Crystal, Symmetry, Case, Theory, Remark, Result
dilithium molybdate, Fddd, "O vacancy, in the growth that favours it most", ML-r2SCAN with HSE06 band edges, further charges may be stable, formation energy with Fermi level at valence band top (charge -1) 7.7 eV
Ba3O2(SeO4), P21/m, -, ML-r2SCAN+rVV10 and r2SCAN, -, mean longitudinal polar phonon 37 meV
Sc4IrAu5, C2/m, -, ML-r2SCAN meta-GGA, -, predicted band gap with spin-orbit coupling 0.0 eV
RbLiPt2I2O12, R-3m, -, ML-r2SCAN meta-GGA, -, density 5.9 g/cm³
SiGeTe2As2O12, C2/m, -, ML-r2SCAN+U, -, longitudinal sound speed 4.7 km/s
La2Ir3Sn, Imm2, -, ML-r2SCAN meta-GGA, -, interband ε2 (3 eV) 16
LiCaO, P4/nmm, -, ML-GGA-PBEsol, -, density 2.3 g/cm³
Ca3ZnGe2O8, P-3m1, -, ML-r2SCAN meta-GGA, -, distance to the next valence band 0.00 eV